ML-r²SCAN+rVV10 predicts that AlS (No. 166) has an elastic constant (C13) of 12 GPa. ML-r²SCAN+rVV10 predicts that La2Ge2Te (R-3m) has an elastic constant (C13) of 45 GPa.